# Surrogate-model predictions for known or invented materials (not first-principles results)

Crystal & Space group & Method & Remark & R2SCAN gap with the coupling [eV] \\
\hline
Zn$_3$As$_2$O$_8$ & #37 & ML-r²SCAN+SOC & - & 2.79 \\
Na$_2$LiIrH$_6$ & #164 & ML-r²SCAN+SOC & - & 3.41 \\
LiGaGe2N4 & I-42m & ML-r²SCAN+SOC & - & 2.55 \\
Ba$_6$Al$_6$Zn$_3$In$_2$Mo$_6$Se$_{25}$ & #9 & ML-r²SCAN+SOC & - & 1.35 \\
Ba2Y4Te7PtO24 & P-1 & ML-r²SCAN+SOC & - & 2.96 \\
Pr(NO3)3 & P21/c & ML-r²SCAN+SOC & 4f levels left out & 4.02 \\
Ag2KAsBr6 & R3, #146 & ML-r²SCAN+SOC & - & 2.25 \\
RbLiThSe$_3$ & #63 & ML-r²SCAN+SOC & - & 2.75 \\